Machine-learning estimates, not calculations

| formula | functional | remark | work of separation [J/m²] |
|---|---|---|---|
| cubic Cu(111) on top of rhombohedral Ca<sub>2</sub>AsI(10-11) | ML-r²SCAN+rVV10 | this method failed a lab check: work of separation | 0.82 |
| Im-3m V(110) on P6/mmm LaCu2(0001) | ML-r²SCAN+rVV10 | - | 3.64 |
| I4/mcm TiSb2(101) on I4/mcm W2B(001) | ML-r²SCAN+rVV10 | - | 3.67 |
| P63/mmc Ru2B3(10-11) on I-42d MgGeAs2(001) | ML-r²SCAN+rVV10 | this method failed a lab check: work of separation | 2.26 |
| Pm-3m Ti3AlC(110) on R-3m KLaTe2(01-12) | ML-r²SCAN+rVV10 | this method failed a lab check: work of separation | 1.47 |
| Ag(111)/CaTiO<sub>3</sub>(100) | ML-r²SCAN+rVV10 | this method failed a lab check: a work of adhesion's change between two substrates | 0.7 |
| Cu<sub>3</sub>Au(111)/Ti-ended Ti<sub>2</sub>SnC(0001) | ML-r²SCAN+rVV10 | this method has passed no lab check, and failed one on pairs that react | 4.14 |
| cubic RbI(100) on top of orthorhombic BiInO<sub>3</sub>(110) | ML-r²SCAN+rVV10 | - | 0.39 |
| cubic ZrRu(100) on top of orthorhombic ScGe<sub>2</sub>(010) | ML-r²SCAN+rVV10 | - | 4.23 |
| Pm-3m BaSnO3(110) on Fm-3m Cs2SnCl6(110) | ML-r²SCAN+rVV10 | - | 0.33 |
| P3m1 CuScS2(11-20) on Pm-3m ScF3(110) | ML-r²SCAN+rVV10 | - | 0.79 |
| P63/mmc Os(10-10) on Pm-3m TmTl(110) | ML-r²SCAN+rVV10 | - | 3.72 |
| cubic Au(111) on top of cubic PtAl(110) | ML-r²SCAN+rVV10 | - | 2.57 |
| hexagonal SrPd<sub>5</sub>(10-10) on top of trigonal SrZn<sub>2</sub>As<sub>2</sub>(10-11) | ML-r²SCAN+rVV10 | this method failed a lab check: work of separation | 2.2 |
| orthorhombic SrY<sub>2</sub>O<sub>4</sub>(100) on top of cubic K<sub>2</sub>SnCl<sub>6</sub>(111) | ML-r²SCAN+rVV10 | - | 0.41 |
| tetragonal HfH<sub>2</sub>(101) on top of orthorhombic AuSn<sub>4</sub>(001) | ML-r²SCAN+rVV10 | - | 1.45 |
| tetragonal Ir<sub>3</sub>Si(101) on top of orthorhombic Hf<sub>3</sub>AlN(010) | ML-r²SCAN+rVV10 | - | 5.73 |
| P63/mmc MoSe2(0001) on Pnnm CaBr2(010) | ML-r²SCAN+rVV10 | - | 0.17 |
| rhombohedral B<sub>6</sub>As(10-11) on top of orthorhombic AgCuS(100) | ML-r²SCAN+rVV10 | - | 1.78 |
| tetragonal NbP(101) on top of hexagonal Hf<sub>5</sub>Al<sub>3</sub>N(10-11) | ML-r²SCAN+rVV10 | - | 3.56 |
| W(111) (Im-3m) on top of cubic Cu<sub>3</sub>Au(111) | ML-r²SCAN+rVV10 | - | 3.63 |
| tetragonal Ni<sub>2</sub>B(110) on top of hexagonal WC(10-10) | ML-r²SCAN+rVV10 | - | 4.95 |
| Pnma SrY2O4(100) on Pna21 ZnCl2(110) | ML-r²SCAN+rVV10 | - | 0.7 |
| cubic VIr<sub>3</sub>(110) on top of orthorhombic HfGe<sub>2</sub>(021) | ML-r²SCAN+rVV10 | - | 3.97 |
| P63/mmc Dy(0001) on I4/mcm CuAl2(101) | ML-r²SCAN+rVV10 | - | 2.73 |
| hexagonal Zr<sub>5</sub>Al<sub>3</sub>C(10-10) on top of cubic TiNiSn(110) | ML-r²SCAN+rVV10 | this method failed a lab check: work of separation | 3.11 |
| cubic YPt<sub>2</sub>(110) on top of monoclinic Cu<sub>2</sub>GeS<sub>3</sub>(010) | ML-r²SCAN+rVV10 | this method failed a lab check: work of separation | 2.09 |
| tetragonal YSi<sub>2</sub>(001) on top of cubic Ti<sub>3</sub>AlC(100) | ML-r²SCAN+rVV10 | - | 2.62 |
| I4/mmm NbGa3(101) on P-6m2 ZrTe(11-20) | ML-r²SCAN+rVV10 | - | 2.08 |
| hexagonal La(0001) on top of cubic RbCaF<sub>3</sub>(100) | ML-r²SCAN+rVV10 | this method failed a lab check: work of separation | 0.64 |
| cubic HfN(100) on top of cubic ScSb(100) | ML-r²SCAN+rVV10 | - | 1.32 |
| Fd-3m Si(110) on P-3m1 MgO2H2(0001) | ML-r²SCAN+rVV10 | - | 0.32 |